ML estimates for known or invented materials:

We ran ML-r2SCAN meta-GGA on tetragonal GaO8Ru2Sb (I41md) (evaluated at temperature T = 300 K) and found that its κ_L (isotopically pure) is 26.8 W/(m·K).

When trigonal Ba3Cs2O15Ta2W2 (P-3m1) (temperature: 300) is calculated with ML-r2SCAN meta-GGA, the Tr(κ_L)/3 of the isotopically pure material at 300 K (BTE, r2SCAN functional) is 2.21 W/(m·K).

When rhombohedral P2S3Se3Sn (R3) (evaluated at temperature T = 300 K) is calculated with ML-r2SCAN meta-GGA, the κ_L (isotopically pure) is 3.3 W/(m·K).

We ran ML-r²SCAN+rVV10 on Li25Mg6Al5Hg4P20 (P21) and found that its Tr(κ_L)/3 of the isotopically pure material at 300 K (BTE, r2SCAN functional) is 1.49 W/(m·K).

We ran ML-r²SCAN+rVV10 on trigonal Al2Mg2O3Te2 (P-3m1) (evaluated at temperature T = 300 K) and found that its κ_L (isotopically pure) is 5.2 W/(m·K).

We ran ML-r2SCAN meta-GGA on Ac4Ga2AsN5 (C2/c) (temperature: 300) and found that its Tr(κ_L)/3 of the isotopically pure material at 300 K (BTE, r2SCAN functional) is 1.65 W/(m·K).

We ran ML-r2SCAN meta-GGA on orthorhombic Nb2O13Sn2Zn4 (C2221) (temperature: 300) and found that its Tr(κ_L)/3 of the isotopically pure material at 300 K (BTE, r2SCAN functional) is 4.7 W/(m·K).

When monoclinic La2MnO8Sn2 (C2/m) (evaluated at temperature T = 300 K) is calculated with ML-r²SCAN+U, the κ_L (isotopically pure) is 6.4 W/(m·K).

We ran ML-r2SCAN meta-GGA on monoclinic Ca5N6Si2 (C2/c) (evaluated at temperature T = 300 K) and found that its κ_L (isotopically pure) is 2.12 W/(m·K).

We ran ML-r²SCAN+rVV10 on Ca3Cd2SiAs3 (R3) (temperature: 300) and found that its Tr(κ_L)/3 of the isotopically pure material at 300 K (BTE, r2SCAN functional) is 1.78 W/(m·K).

We ran ML-r2SCAN meta-GGA on monoclinic Ag3Be4Fe3Mg2Se12 (C2) and found that its Tr(κ_L)/3 of the isotopically pure material at 300 K (BTE, r2SCAN functional) is 2.36 W/(m·K).

We ran ML-r²SCAN+U on double perovskite MnNiO6Sc2 (evaluated at temperature T = 300 K) and found that its κ_L (isotopically pure) is 4.9 W/(m·K).

We ran ML-r²SCAN+U on orthorhombic FeLaO3 (Pnma) (evaluated at temperature T = 300 K) and found that its κ_L (isotopically pure) is 4.9 W/(m·K).

When Ni2ScNbO6 (R3) (at 300 K) is calculated with ML-r²SCAN+U, the κ_L (isotopically pure) is 8.6 W/(m·K).

When cubic CdRh2S6Sn (Fd-3m) is calculated with ML-r2SCAN meta-GGA, the Tr(κ_L)/3 of the isotopically pure material at 300 K (BTE, r2SCAN functional) is 10.6 W/(m·K).

We ran ML-r2SCAN meta-GGA on orthorhombic Li2O2Pt (Immm) and found that its Tr(κ_L)/3 of the isotopically pure material at 300 K (BTE, r2SCAN functional) is 22.1 W/(m·K).

We ran ML-r2SCAN meta-GGA on cubic CaSe4Zn3 (P-43m) (evaluated at temperature T = 300 K) and found that its κ_L (isotopically pure) is 3.9 W/(m·K).

When cubic Ag3AsS4 (P-43n) (temperature: 300) is calculated with ML-r2SCAN meta-GGA, the Tr(κ_L)/3 of the isotopically pure material at 300 K (BTE, r2SCAN functional) is 0.35 W/(m·K).

We ran ML-r²SCAN+rVV10 on In7AlP8 (F-43m) and found that its Tr(κ_L)/3 of the isotopically pure material at 300 K (BTE, r2SCAN functional) is 37 W/(m·K).

We ran ML-r²SCAN+rVV10 on cubic B2N8Zn9 (P213) and found that its Tr(κ_L)/3 of the isotopically pure material at 300 K (BTE, r2SCAN functional) is 2.07 W/(m·K).

We ran ML-r2SCAN meta-GGA on CaGaSN (Pca21) and found that its Tr(κ_L)/3 of the isotopically pure material at 300 K (BTE, r2SCAN functional) is 4.3 W/(m·K).

When monoclinic Bi24Sb7Se48Tc (Cm) (temperature: 300) is calculated with ML-r2SCAN meta-GGA, the Tr(κ_L)/3 of the isotopically pure material at 300 K (BTE, r2SCAN functional) is 0.60 W/(m·K).

When tetragonal Hg2Mg3Se5 (I-4m2) is calculated with ML-r2SCAN meta-GGA, the Tr(κ_L)/3 of the isotopically pure material at 300 K (BTE, r2SCAN functional) is 1.20 W/(m·K).

When orthorhombic OSe4SnSr3 (Pmc21) (temperature: 300) is calculated with ML-r2SCAN meta-GGA, the Tr(κ_L)/3 of the isotopically pure material at 300 K (BTE, r2SCAN functional) is 0.83 W/(m·K).